Compound; Functional; Remark; Ideal work of separation [J/m^2]
2L-CuC2NH2Br; ML-r2SCAN+rVV10; this method failed a lab check; 0.269
2L-NbFeTe2; ML-r2SCAN+rVV10; this method failed a lab check; 0.356
2L-GaSiTe3; ML-r2SCAN+rVV10; this method failed a lab check; 0.271
2L-VCo2Te2; ML-r2SCAN+rVV10; this method failed a lab check; 0.383
bilayer Hf2SbTe2; ML-r2SCAN+rVV10; this method failed a lab check; 0.363
bilayer Ge5P2Te4; ML-r2SCAN+rVV10; this method failed a lab check; 0.342
bilayer CuC3OH4I; ML-r2SCAN+rVV10; this method failed a lab check; 0.223
2L-CrGeS4; ML-r2SCAN+rVV10; this method failed a lab check; 0.312
2L-FeSe2; ML-r2SCAN+rVV10; this method failed a lab check; 0.422
bilayer Ta2PtS6; ML-r2SCAN+rVV10; this method failed a lab check; 0.342
bilayer TaIrTe4; ML-r2SCAN+rVV10; this method failed a lab check; 0.353
2L-TaFe2S2; ML-r2SCAN+rVV10; this method failed a lab check; 0.364
bilayer ZnMn4H2O4(H2O)2; ML-r2SCAN+rVV10; this method failed a lab check; 0.527
2L-CrLi2Se4; ML-r2SCAN+rVV10; this method failed a lab check; 0.308
2L-AlBr3; ML-r2SCAN+rVV10; this method failed a lab check; 0.166
2L-ZrGeTe4; ML-r2SCAN+rVV10; this method failed a lab check; 0.347